Surrogate-model predictions

[ML-predicted r2SCAN+rVV10] ZnSe(110) covered by NdB6(111) (remark: this method failed a lab check: work of separation): work of separation (WoS) = 0.6 J/m2
[ML-predicted r2SCAN+rVV10] Pt(110) covered by HfRu(110): work of separation (WoS) = 5.2 J/m2
[ML-predicted r2SCAN+rVV10] LaBi(100) covered by Sn(101): work of separation (WoS) = 1 J/m2
[ML-predicted r2SCAN+rVV10] rhombohedral Ga2O3(01-12) covered by Os(10-11) (remark: this method failed a lab check: work of separation): work of separation (WoS) = 2.2 J/m2
[ML-predicted r2SCAN+rVV10] P43212 Cu2S(100) on I-42d ZnGeAs2(110): work of separation (WoS) = 0.6 J/m2
[ML-predicted r2SCAN+rVV10] Be(0001) on WO2(111) (tugarinovite structure) (remark: this method has passed no lab check, and failed one on pairs that react): interfacial cleavage energy = 1.7 J/m2
[ML-predicted r2SCAN+rVV10] LiPb(11-20) covered by LaPb3(110): work of separation (WoS) = 1 J/m2
[ML-predicted r2SCAN+rVV10] Ti8C5(01-12) covered by fcc Co(110): work of separation (WoS) = 3.6 J/m2